Surrogate-model predictions

cubic MgAg(110)/rhombohedral As(0001) was studied in ML-r2SCAN+rVV10, where its work of separation W_sep equals 0.82 J m⁻².
Within ML-r2SCAN+rVV10, rhombohedral Sb(0001)/rhombohedral Ge4As2Te7(0001) (remark: this method failed a lab check: work of separation) is found to have a work of separation W_sep of 0.38 J m⁻².
Within ML-r2SCAN+rVV10, orthorhombic AgCuS(110)/cubic Ge(110) is found to have a work of separation W_sep of 1.13 J m⁻².
cubic YB6(110)/orthorhombic ZrGe2(021) was studied in ML-r2SCAN+rVV10, where its work of separation W_sep equals 2.1 J m⁻².
Within ML-r2SCAN+rVV10, tetragonal Sr2TiO4(001)/tetragonal Bi2OS2(001) is found to have a work of separation W_sep of 0.8 J m⁻².
Within ML-r2SCAN+rVV10, orthorhombic Ti3B4(001)/cubic Si(111) (remark: this method failed a lab check: work of separation) is found to have a work of separation W_sep of 3.3 J m⁻².
ZrO2(100) (polar orthorhombic hafnia structure) covered by CoAl(110) was studied in ML-r2SCAN+rVV10 (remark: this method failed a lab check: a work of adhesion's change between two substrates), where its work of separation W_sep equals 1.51 J m⁻².
Within ML-r2SCAN+rVV10, cubic Co(110)/orthorhombic Mo2C(101) is found to have a work of separation W_sep of 4.76 J m⁻².